Properties predicted by machine learning for possibly hypothetical materials (not simulated directly):

At the ML-r2SCAN+rVV10 level, amorphous Cu76La15Ti9 oxide (remark: a learned potential made the glass) shows a ρ of 5.71 g/cm3.
At the ML-r2SCAN+rVV10 level, amorphous Si61Al27B12 oxynitride with 60% N (remark: a learned potential made the glass) shows a ρ of 2.83 g/cm3.
According to ML-r2SCAN+rVV10, amorphous Zr48Zn30In22 oxide (remark: a learned potential made the glass) has a ρ of 5.80 g/cm3.
According to ML-DFT (r2SCAN), melt-quenched amorphous Co-B-Ni-Ga (30 at.% B, 26 at.% Ni and 13 at.% Ga, balance Co) (remark: a learned potential made the glass) has a ρ of 7.92 g/cm3.
According to ML-r2SCAN+rVV10, glassy Sb-Ge-S (24 at.% Ge and 14 at.% S, balance Sb) (remark: a learned potential made the glass) has a ρ of 5.56 g/cm3.
According to ML-r2SCAN+rVV10, melt-quenched amorphous Ba-In (31 at.% In, balance Ba) (remark: a learned potential made the glass) has a ρ of 4.85 g/cm3.
According to ML-r2SCAN+rVV10, amorphous La35Fe27Ti22Nb16 oxide (remark: a learned potential made the glass) has a ρ of 5.32 g/cm3.
At the ML-r2SCAN+rVV10 level, amorphous Si63Al22B15 oxynitride with 77% N (remark: a learned potential made the glass) shows a ρ of 2.88 g/cm3.